Output of a DFT surrogate for possibly hypothetical materials

monoclinic Ag₂ZnSiO₄(010)/orthorhombic La₃TaO₇(110) | ML-r2SCAN+rVV10 (remark: this method failed a lab check) | work of separation: 1.55 J/m²
hexagonal CdSe(0001)A/cubic CdTe(110) | ML-r2SCAN+rVV10 (remark: this method failed a lab check) | work of separation: 0.51 J/m²
R-3m RbTbSe2(0001) on R-3m PdCoO2(0001) | ML-r2SCAN+rVV10 (remark: this method failed a lab check) | work of separation: 0.74 J/m²
face-centered cubic Au(110)/tetragonal Ba₄Sb₂O(101) | ML-r2SCAN+rVV10 (remark: this method failed a lab check) | work of separation: 1.65 J/m²
Fm-3m Cu(111) on P41212 SiO2(001) | ML-r2SCAN+rVV10 (remark: this method failed a lab check) | work of separation: 1.68 J/m²
P4/mmm MnPt(001) on Cm ScAl3N4(010) [wurtzite (11-20)] | ML-r2SCAN+rVV10 (remark: this method failed a lab check) | work of separation: 2.26 J/m²
Pnma LaAsTe(001) on R-3m CaCN2(11-20) | ML-r2SCAN+rVV10 (remark: this method failed a lab check) | work of separation: 0.76 J/m²
tetragonal Ba₄Sb₂O(001)/trigonal Ge₂Sb₂Te₅(0001) | ML-r2SCAN+rVV10 (remark: this method failed a lab check) | work of separation: 0.44 J/m²
orthorhombic MoO₃(100)/monoclinic AsS₂(100) | ML-r2SCAN+rVV10 (remark: this method failed a lab check) | work of separation: 0.21 J/m²
Pnma PtGe(001) on Fm-3m MgS(100) | ML-r2SCAN+rVV10 (remark: this method failed a lab check) | work of separation: 0.57 J/m²
P-62m CaAgP(10-10) on P63/mmc K3P(10-10) | ML-r2SCAN+rVV10 (remark: this method failed a lab check) | work of separation: 0.91 J/m²
tetragonal La₂O₂Te(101)/zinc-blende BN(110) | ML-r2SCAN+rVV10 (remark: this method failed a lab check) | work of separation: 0.41 J/m²
P63/mmc AuSn(10-11) on Pm-3m SrTiO3(110) | ML-r2SCAN+rVV10 (remark: this method failed a lab check) | work of separation: 0.78 J/m²
cubic PbS(100)/cubic Ge(110) | ML-r2SCAN+rVV10 (remark: this method failed a lab check) | work of separation: 0.74 J/m²
cubic SrO(100)/trigonal La₂O₂S(011̄1) | ML-r2SCAN+rVV10 (remark: this method failed a lab check) | work of separation: 0.70 J/m²
cubic K₂Se(111)/cubic BP(110) | ML-r2SCAN+rVV10 (remark: this method failed a lab check) | work of separation: 0.29 J/m²
cubic Laves phase MgCu₂(100)/cubic GaAs(111)B, fit 3 | ML-r2SCAN+rVV10 (remark: this method failed a lab check) | work of separation: 2.12 J/m²
F-43m YNiSb(100) on I41md NbP(001) | ML-r2SCAN+rVV10 (remark: this method failed a lab check) | work of separation: 3.21 J/m²
P-3m1 Sm2O2S(0001) on Pnma Sb2S3(100) | ML-r2SCAN+rVV10 (remark: this method failed a lab check) | work of separation: 0.38 J/m²
hexagonal LaZn₅(101̄0)/monoclinic TaON(111) | ML-r2SCAN+rVV10 (remark: this method failed a lab check) | work of separation: 1.91 J/m²
Fm-3m RbF(100) on I4/mcm W5Si3(110) | ML-r2SCAN+rVV10 (remark: this method failed a lab check) | work of separation: 0.78 J/m²
orthorhombic ScAlO₃(001)/monoclinic Ta₂O₅(100) | ML-r2SCAN+rVV10 (remark: this method failed a lab check) | work of separation: 2.09 J/m²
tetragonal CuBSe₂(101)/cubic RuSi(110) | ML-r2SCAN+rVV10 (remark: this method failed a lab check) | work of separation: 1.79 J/m²
NaCl-type LiI(100)/cubic BaTe(100) | ML-r2SCAN+rVV10 (remark: this method failed a lab check) | work of separation: 0.39 J/m²
orthorhombic AuSn₄(010)/tetragonal CuGaSe₂(101) | ML-r2SCAN+rVV10 (remark: this method failed a lab check) | work of separation: 0.66 J/m²
tetragonal HfH₂(101)/cubic TiRu(110) | ML-r2SCAN+rVV10 (remark: this method failed a lab check) | work of separation: 3.53 J/m²
monoclinic MgWO₄(110)/CaF2-type NiSi₂(111) | ML-r2SCAN+rVV10 (remark: this method failed a lab check) | work of separation: 0.90 J/m²
cubic YIr₂(111)/TiSi₂(111) [Fddd] | ML-r2SCAN+rVV10 (remark: this method failed a lab check) | work of separation: 3.81 J/m²
P-3m1 Ge2Sb2Te5(0001) on R-3m Bi2Te2Se(0001), fit 2 | ML-r2SCAN+rVV10 (remark: this method failed a lab check) | work of separation: 0.31 J/m²
P63/mmc Re(10-11) on I4/mcm TlInSe2(110) | ML-r2SCAN+rVV10 (remark: this method failed a lab check) | work of separation: 1.60 J/m²
C2/m TaSb2(20-1) on Fd-3m Si(100), fit 2 | ML-r2SCAN+rVV10 (remark: this method failed a lab check) | work of separation: 1.61 J/m²
orthorhombic CsO(011)/cubic AlP(110) | ML-r2SCAN+rVV10 (remark: this method failed a lab check) | work of separation: 0.31 J/m²